At the ML model of a learned potential level, a-Te0.67Ge0.17S0.16 shows a density of 4.98 g/cm³.
According to an ML model of a learned potential, a-As0.36S0.31Ga0.22Se0.11 has a density of 3.94 g/cm³.
According to an ML model of a learned potential, amorphous Ge30S58Se12 has a density of 2.63 g/cm³.
According to an ML model of a learned potential, amorphous Al49As28Ti23 oxide has a density of 3.48 g/cm³.